Surrogate-model predictions

formula, symmetry, system, theory, result
monoclinic ZrO2, -, complex of a Sc atom occupying a Zr site and Sn at a Zr site, surrogate HSE06, reaction energy gain for Sc_Zr(-1) + Sn_Zr(-2) → Sc_Zr–Sn_Zr(-3) -0.22 eV
wurtzite GaN, P63mc, complex of K occupying one Ga site and the C_Ga substitutional defect at nearest-neighbour separation, surrogate HSE06, binding energy (positive if they attract) (C_Ga(+1) + K_Ga(-2) → C_Ga–K_Ga(-1)) 1.95 eV
HfZrO4, Pc, "Te_O substitutional defect with the Y-on-Zr substitution as its nearest neighbour, an ordered alloy", ML-HSE06, "complex binding energy, Te_O(+4) + Y_Zr(-1) → Te_O–Y_Zr(+3) 1 eV"
3C-SiC, -, nearest-neighbor pair of a Pt atom occupying a C site and P substituting for Si, estimated HSE06, fixed-charge binding energy for P_Si(+1) + Pt_C(+1) → P_Si–Pt_C(+2) 0.14 eV
cuprite Cu2O, -, As replacing an O atom paired with O replacing a Cu atom, surrogate HSE06, defect-pair binding energy for As_O(0) + O_Cu(0) → As_O–O_Cu(0) 2.53 eV
sapphire (Al2O3), -, complex of substitutional tin on the aluminum sublattice and a strontium atom occupying an aluminum site, surrogate HSE06, neutral complex dissociation energy 5.43 eV
w-AlN, -, Mn_i defect directly beside an interstitial O atom, surrogate HSE06, E_B (neutral) 2.31 eV
h-BN, P63/mmc, substitutional As on the N site with the Ge_B substitutional defect as its nearest neighbour, ML-HSE06, "complex binding energy, As_N(0) + Ge_B(+1) → As_N–Ge_B(+1) 0.55 eV"
2H-WSe2, -, Si-on-Se substitution immediately neighbouring the Zr_W substitutional defect, surrogate HSE06, binding energy (positive if they attract) (Si_Se(0) + Zr_W(-2) → Si_Se–Zr_W(-2)) -0.01 eV
beta-Ga2O3, C2/m, "phosphorus at a gallium site next to an extra, interstitial manganese atom", surrogate HSE06, pair binding energy at total charge +3 -0.45 eV
2H-WS2, -, substitutional Hf on the W sublattice paired with Nb in place of one W atom, ML-HSE06, binding energy with pair and constituents neutral -0.05 eV
bixbyite In2O3, -, complex of Be substituting for In and the H interstitial at nearest-neighbour separation, surrogate HSE06, binding energy (positive if they attract) (Fermi level at mid-gap) 1.11 eV
β-Si3N4, -, 1NN complex of Ti at a site normally held by Si with an interstitial Cr atom, ML-predicted HSE06, energy gain upon Ti_Si(-1) + Cr_i(-1) → Ti_Si–Cr_i(-2) 0.94 eV
polar orthorhombic HfO2, -, Fe_Hf-Ti_Hf pair, ML-estimated HSE06, binding energy (positive if they attract) (Fe_Hf(-2) + Ti_Hf(-1) → Fe_Hf–Ti_Hf(-3)) -0.18 eV
rock-salt MgO, -, As on O's site next to In on Mg's site, surrogate HSE06, complex binding energy for total charge +5 -1.5 eV
diamond-cubic Ge, -, O_Ge-H_i complex, surrogate HSE06, binding energy with the Fermi level at mid-gap 2.05 eV